# Machine-learning estimates for known or invented materials (not simulated directly)

crystal; space group; case; functional; remark; result
Ca3AlAs3 (calcium aluminum arsenide); Pnma; at 300 K; ML-r2SCAN+rVV10; -; isotopically pure lattice thermal conductivity 2.68 W/(m K)
Fr3OBr; P-1; Fr vacancy; an ML model of the study of a defect (r2SCAN+rVV10, against HSE06's band edges, with one trapped carrier's self-interaction removed); further charges may be stable; defect's formation energy in mid-gap, under the growth that favours it 0.91 eV
CdS(000-1) with a Sc3Si5 overlayer; -; -; ML-r²SCAN; -; interface energy -1.03 J/m²
La6Zn4O12S; I-43m; -; ML-DD-r2SCANH with spin-orbit coupling; -; estimated band gap 4.79 eV